Estimated by a model fitted to DFT

[ML-estimated HSE06 hybrid DFT] sinoite (disilicon dinitride oxide), complex formed by an arsenic substitutional on silicon and a fluorine substitutional on nitrogen (remark: shallow levels aren't counted): transition level (+/-) above E_v = 3.84 eV
[ML-HSE06 hybrid DFT] wurtzite aluminum nitride, complex formed by a hafnium substitutional on aluminum and a niobium substitutional on aluminum (remark: shallow levels aren't counted): double donor level (2+/+) above E_v = 3.08 eV
[ML-HSE06 hybrid DFT] 4H-silicon carbide, complex formed by a germanium substitutional on silicon and a zinc substitutional on carbon (remark: shallow levels aren't counted): double acceptor level (-/2-) above E_v = 1.85 eV
[ML-predicted HSE06 hybrid DFT] monoclinic hafnium oxide in P21/c, complex formed by a carbon substitutional on oxygen and a cobalt interstitial defect (remark: shallow levels aren't counted): donor level (+/0) above E_v = 2.85 eV